At the ML-r2SCAN+rVV10 with HSE06 band edges level, the 1L-MoTe₂/graphite interface (remark: this method failed a lab check) shows a Schottky barrier Φ_n of 0.85 eV.

At the ML-r2SCAN+rVV10 with HSE06 band edges level, NbGa₃(112)/RuS₂(100) (remark: this method failed a lab check) shows a Schottky barrier Φ_n of 0.18 eV.

At the ML-r2SCAN with HSE06's shift level, Ba₀.₄₇Si₀.₂₉La₀.₁₅Sc₀.₀₉O₁.₄₁ glass (remark: a learned potential made the glass; this method failed a lab check) shows a predicted Tauc band gap of 5.34 eV.

According to ML-r2SCAN+rVV10, the 1L-PbI₂/Ir(100) interface has an ideal work of separation (unrelaxed) of 1.65 J/m^2.

According to ML-r2SCAN, the PdZn/Cd₂SeTe(001) metal-semiconductor junction has an interfacial energy per unit area (γ_int) of 0.86 J/m^2.

According to ML-r2SCAN, Cs4HgSi12Sb6P4 (I-42m) has a predicted energy gap of 1.04 eV.

At the ML-r2SCAN level, Gd3SiON3H2 (Cmc21) shows a formation energy from the elements of -1.72 eV per atom.

According to ML-r2SCAN, hexagonal InCrAs₂ (P6₃/mmc, #194) has a shear modulus μ of 31.6 GPa.

At the ML-RPBE level, a cubic Sn₄InTe₃(100) slab (Pm3̄m, #221) shows a DFT (RPBE) adsorption energy for H* of 0.51 eV.

According to ML-r2SCAN, Cu with S in solid solution (400 K) has a Gibbs free energy of grain boundary segregation of -1.04 eV.

At the ML-r2SCAN+rVV10, averaged at 300 K level, orthorhombic Rb₂AsPt₃S₇ (Imm2, #44) shows an avg. m_h* of 3.21 m_e.

According to an ML model of a dielectric-dependent hybrid with spin–orbit coupling, CaZr0.5Hf0.5O3/PbSnO3 on BaTi0.5Ge0.5O3(001) (remark: this method failed a lab check) has a band offset VBM(CaZr₀.₅Hf₀.₅O₃) − VBM(PbSnO₃) of -0.87 eV.

At the ML-HSE06 level, triclinic Ba₂LuMoO₆ (P1, #1) shows a predicted energy gap of 1.29 eV.

At the ML-r2SCAN level, Si₀.₄₉Ti₀.₄B₀.₁₁O₁.₉₄₅ glass (remark: a learned potential made the glass) shows a static dielectric constant of 7.8.

At the ML-r2SCAN with HSE06 band edges level, the TiPt₈/Si(111) metal-semiconductor junction (remark: this method failed a lab check) shows a Schottky barrier Φ_n of 0.69 eV.

At the ML-r2SCAN with HSE06 band edges level, ZrOs on H-terminated diamond(001) (remark: this method failed a lab check) shows a Schottky barrier Φ_n of 4.03 eV.

According to ML-r2SCAN, Cs2AgGe3Sb (P213) has a predicted energy gap of 1.46 eV.

At the ML-r2SCAN level, In12NbSn3 (P4/mmm) shows a formation energy from the elements of 0.09 eV per atom.

At the ML-r2SCAN+U level, rhombohedral Pt₂Mn(BO₃)₂ (R3̄c, #167) (remark: without LO-TO splitting) shows a highest-frequency Γ mode without LO–TO splitting of 1309 cm^-1.

According to ML-r2SCAN, the Y₂In/Cd₂SeTe(001) metal-semiconductor junction has an interfacial energy per unit area (γ_int) of -1.83 J/m^2.

At the ML-r2SCAN+rVV10 level, orthorhombic BaYCuTeSe₂ (Cmcm, #63) shows a shear modulus μ of 25.6 GPa.

At the ML-HSE06 level, N-site Si (Si_N) in monoclinic ordered In₀.₁₂₅Ga₀.₈₇₅N (Cm, #8) (remark: further charges may be stable) shows a (0/-1) CTL above the VBM of 1.81 eV.

At the ML-r2SCAN+rVV10 level, Rb2Sc2HfS6 (C2/m) shows a formation energy from the elements of -2.02 eV per atom.

At the ML-r2SCAN level, a dilute In solute in Pt (Fm-3m) shows an impurity solution energy relative to its pure element of -1.69 eV.

According to ML-r2SCAN, RbLa7Sb23Se46 (P1) has an incompressibility of 21.7 GPa.

According to ML-r2SCAN, trigonal GeS₂ (P3₂21, #154) has an electronic part of the relative permittivity at the r²SCAN level of 5.10.

At the ML-r2SCAN+rVV10 level, triclinic Fr₆Ni₉Sn₂Sb₂Se₁₄ (P1̄, #2) shows an average electron effective mass of 3.2 m_e.

At the ML-r2SCAN+rVV10 level, amorphous Al87Sr13 oxide (remark: a learned potential made the glass) shows a formation energy of -3.25 eV per atom.

At the ML-r2SCAN+rVV10 level, cubic Nb₃Ga₂N (P4₁32, #213) shows an incompressibility of 214 GPa.

At the ML-r2SCAN+rVV10 level, bilayer Mg2Tl2Se5 (remark: this method failed a lab check) shows a work of separation of 0.284 J/m^2.

At the ML-r2SCAN level, glassy Cu₀.₅₄Nb₀.₂₆Al₀.₂ (remark: a learned potential made the glass; the modulus is about 15% above a fully relaxed glass's) shows a tensile modulus of 119 GPa.

According to ML-r2SCAN, Re3Sr on amorphous Al2O3 with 7 O/nm² between them (remark: a learned potential made the glass; this method failed a lab check) has an effective work function (EWF) of 3.40 eV.